Estimates, from a fitted model

For each compound: ML-estimated bulk modulus B [gigapascals]; ML-estimated shear modulus [GPa]
MgCuS₂: 70 21.8
CSbTa₂: 210 87
BeYHf₄N₇: 210 137
Te₀.₃₃Se₀.₆₇: 19 14.0
KCaF₃: 50 28.1
Gd2Pt2S7: 80 36.7
FeOsBr₆: 13 8.2
Ti₂AlC₀.₃₃N₀.₆₇: 160 122
Mn₂BaO₂ (C2/c, no. 15): 80 45.9
ZnAl₂Si₂O₈: 110 48.0
Ti₂Fe₂O₇: 200 81
Au₆As: 130 18.5
TmSiIr3: 220 103
Ir₀.₇₉V₀.₂₁: 310 204
Yb₂VPd₃: 120 33.5
ZrTe₂O₈ (Pnma, no. 62): 130 80
Cd₅Si₅Sb₆As₄: 63 27.0
Ca₃FeAs₄Ag₃: 69 35.3
NaSbO₂: 36 20.2
Ar₃Gd₃ZrFe₈: 90 45.9
S2Se3: 12 7.5
Bi₀.₇Sb₀.₃: 35 15.0
EuCdNi₄: 120 48.2
Zr₀.₀₄Pt₀.₉₆: 280 66